Surrogate-model predictions for materials that may not exist (not first-principles results).

We ran ML-r2SCAN with HSE06's shift on glassy Ta2O5-B2O3 (molar ratio 79:21) (remark: a learned potential made the glass; this method failed a lab check) and found that its refractive index at a wavelength of 633 nm is 2.013.
We ran ML-DFT (r2SCAN) on rubidium tellurate (space group Ama2) and found that its hole effective mass along the c axis is 12.4 m₀.
When the (111) facet of Mg2Mn2As2O (space group C2/m) is calculated with ML-DFT (r2SCAN), the predicted surface bandgap E_g is 0.57 eV.
When RuIn8Te2 (space group P-3m1) is calculated with ML-DFT (r2SCAN), the density of states at the Fermi level is 0.367 per eV per atom.